Every entry in this file is a machine-learned estimate of what the listed functional would return, not a calculated or measured result. Some random noise has been added.

The surrogate r²SCAN+rVV10 data give the impurity-modified work of separation for Ir(111) in contact with Pd₂Si(0001) (Fe2P type) across an interface containing an amount of O equivalent to 0.88 ML (remark: this method has passed no lab check, and failed one on pairs that react) as 2.2 J/m^2.
In the surrogate r²SCAN+rVV10 description of the Cr(110)/Ta₂C(0001) (anti-CdI2 type) boundary decorated with 6.5e14 Cl atoms per square centimetre (remark: this method has passed no lab check, and failed one on pairs that react), the relaxed work of separation is 0.91 J/m^2.
In the case of the Ag(111)/OsB₂(210) (ruthenium diboride type) junction incorporating B impurities at 2.5e14 cm⁻² (remark: this method has passed no lab check, and failed one on pairs that react), the relaxed work of separation (impurity left on the energetically preferred surface) from surrogate r²SCAN+rVV10 is 2.09 J/m^2.
For a layer of Au(001) on a substrate of SnO₂(100) (rutile type) with 2/3 ML of O sandwiched between them (remark: this method failed a lab check: a work of adhesion's change between two substrates), the surrogate r²SCAN+rVV10 relaxed work of adhesion is 0.9 J/m^2.
Surrogate r²SCAN+rVV10 predicts the relaxed work of separation for Ca(111)/Ti-terminated Ti₂AlC(0001) (211 MAX type) with B at 1.29 monolayer coverage between film and substrate (remark: this method has passed no lab check, and failed one on pairs that react) to be 3.0 J/m^2.
The surrogate DFT (r2SCAN) data give the work of separation (relaxed, with the impurity staying on whichever surface gives the lower energy) for Cr(110) bonded to TaN(110) (rock salt structure) with 9.8 O atoms per square nanometre in between (remark: not checked against measurements) as 1.7 J/m^2.
Using surrogate r²SCAN+rVV10, we find that the relaxed adhesion energy (work per area to split the interface, minimized over which surface keeps the impurity) for an interface holding S at 0.38 monolayer coverage between Cu(111) and TeO₂(101) (paratellurite type) (remark: this method failed a lab check: a work of adhesion's change between two substrates) is about 0.3 J/m^2.
According to surrogate DFT (r2SCAN), the separation energy per unit area (after relaxation, impurity kept on the side that minimizes the energy) for Cd(0001) on HfC(001) (rock salt type) with 2.8e14 atoms/cm² of N between them (remark: not checked against measurements) equals 1.02 J/m^2.
This section concerns an interface holding S at an areal density of 14.5 nm^-2 between Ag(001) and HfSi(111) (FeB type) (remark: not checked against measurements), whose relaxed work of separation in surrogate DFT (r2SCAN) is 1.33 J/m^2.
Q: What is the surrogate r²SCAN+rVV10 relaxed interfacial work of separation for an interface holding an amount of N equivalent to 2/3 ML between Au(001) and MoB₂(101̄4) (rhombohedral MoB₂ type) (remark: this method has passed no lab check, and failed one on pairs that react)? A: 1.29 J/m^2.
As for TiN(001) in contact with NiGe(210) (MnP type) across an interface containing N impurities at 7.0e14 cm⁻² (remark: not checked against measurements), the impurity-modified work of separation with surrogate DFT (r2SCAN) comes out at 1.36 J/m^2.
For a film of Ba(110) on B-terminated VB₂(0001) (aluminium diboride type) with S at a coverage of 2/3 ML at the interface (remark: not checked against measurements), the work of separation after relaxation at the surrogate DFT (r2SCAN) level of theory is 2.5 J/m^2.
Using surrogate DFT (r2SCAN), we find that the relaxed separation work for TiN(001) on NiGe(210) (MnP type) with 1.2e15 Mg atoms per square centimetre between them (remark: not checked against measurements) is 0.9 J/m^2.
Within the surrogate r²SCAN+rVV10 approximation, the relaxed separation work for the Ir(111)-on-Nb₂O₅(110) (B-type pentoxide type) interface carrying 9.5 atoms/nm² of Mg (remark: this method failed a lab check: a work of adhesion's change between two substrates) takes the value 2.6 J/m^2.
Density functional theory with surrogate DFT (r2SCAN) puts the impurity-modified work of separation for a layer of Sn(100) on a substrate of Li₃PO₄(110) (lithiophosphate type) with Mn at 1.25 monolayer coverage sandwiched between them (remark: not checked against measurements) at 0.0 J/m^2.
Using surrogate r²SCAN+rVV10, we find that the separation energy per unit area (after relaxation, impurity kept on the side that minimizes the energy) for an interface holding 1.3e15 atoms/cm² of H between W(110) and Ta-terminated TaN(101̄2) (tungsten carbide structure) (remark: this method has passed no lab check, and failed one on pairs that react) is 2.9 J/m^2.
